Machine-learning estimates, not calculations

alpha-Al<sub>2</sub>O<sub>3</sub>, Ca<sub>Al</sub>–Fe<sub>Al</sub> by ML-HSE -> binding energy of the complex for (Ca<sub>Al</sub>–Fe<sub>Al</sub>)<sup>3-</sup> from Ca<sub>Al</sub><sup>-</sup> + Fe<sub>Al</sub><sup>2-</sup> (energy released on pairing) -0.65 eV
zinc-blende ZnS, Be<sub>i</sub>–Be<sub>i</sub> by ML-HSE -> binding energy of the complex for neutral pair from neutral constituents (energy released on pairing) -0.74 eV
polar orthorhombic HfO<sub>2</sub> [Pca2<sub>1</sub>, No. 29], diffusion of Hf-site In via Hf vacancies, q=-5 by ML-r²SCAN -> migration barrier 2.41 eV
wurtzite ZnO [P6<sub>3</sub>mc, No. 186], Cu<sub>Zn</sub>–Zr<sub>Zn</sub> by surrogate HSE -> binding energy of the complex for (Cu<sub>Zn</sub>–Zr<sub>Zn</sub>)<sup>+</sup> from Cu<sub>Zn</sub><sup>0</sup> + Zr<sub>Zn</sub><sup>2+</sup> + e⁻ (energy released on pairing) 0.83 eV
β-Ga2O3 [C2/m], La on Ga's site next to P on Ga's site by ML-HSE -> binding energy of the complex for neutral pair from neutral constituents (energy released on pairing) 0.46 eV
3C-SiC, S<sub>C</sub>–W<sub>C</sub> by ML-predicted HSE (remark: shallow levels aren't counted) -> ε(4+/3+) − E<sub>v</sub> 0.93 eV
monoclinic ZrO<sub>2</sub> [P2<sub>1</sub>/c, No. 14], Ga<sub>Zr</sub>–S<sub>O</sub> by surrogate HSE (remark: shallow levels aren't counted) -> ε(+/-) − E<sub>v</sub> 2.23 eV
2H-WSe2 [P63/mmc], La on W's site next to N on Se's site by ML-estimated HSE -> binding energy of the complex for (La<sub>W</sub>–N<sub>Se</sub>)<sup>-</sup> from La<sub>W</sub><sup>-</sup> + N<sub>Se</sub><sup>0</sup> (energy released on pairing) 0.72 eV
HfZrO4 [Pc], Ca on Zr's site next to Ti on Hf's site, an ordered alloy by ML-predicted HSE (remark: shallow levels aren't counted) -> ε(2-/3-) − E<sub>v</sub> 4.13 eV
Si [Fd-3m], In migration by the vacancy mechanism, diamond-cubic, on Si's site, paired with a vacancy of Si, charge +1 by ML-estimated r²SCAN -> migration barrier 2.06 eV
CdTe [F-43m], Ti migration by the interstitial mechanism, zinc-blende, charge +1 by ML-estimated r²SCAN -> migration barrier 1.06 eV
rhombohedral perovskite LaAlO<sub>3</sub>, Sn<sub>Al</sub>–W<sub>Al</sub> by estimated HSE -> binding energy of the complex for (Sn<sub>Al</sub>–W<sub>Al</sub>)<sup>2+</sup> from Sn<sub>Al</sub><sup>+</sup> + W<sub>Al</sub><sup>+</sup> (energy released on pairing) -0.05 eV
2H-MoS<sub>2</sub>, Zn<sub>Mo</sub>–S<sub>i</sub> by ML-predicted HSE -> binding energy of the complex for E<sub>F</sub> at the VBM (energy released on pairing) 1.87 eV
wurtzite GaN [P63mc], Ba on Ga's site next to Se on N's site by surrogate HSE -> binding energy of the complex for (Ba<sub>Ga</sub>–Se<sub>N</sub>)<sup>+</sup> from Ba<sub>Ga</sub><sup>0</sup> + Se<sub>N</sub><sup>+</sup> (energy released on pairing) 0.29 eV
zinc-blende GaAs [F-43m], Li on Ga's site next to interstitial Cu by ML-estimated HSE -> binding energy of the complex for (Li<sub>Ga</sub>–Cu<sub>i</sub>)<sup>-</sup> from Li<sub>Ga</sub><sup>2-</sup> + Cu<sub>i</sub><sup>+</sup> (energy released on pairing) 1.08 eV
C [Fd-3m, No. 227], Ga<sub>C</sub>–Co<sub>i</sub> by ML-estimated HSE (remark: shallow levels aren't counted) -> ε(+/0) − E<sub>v</sub> 0.36 eV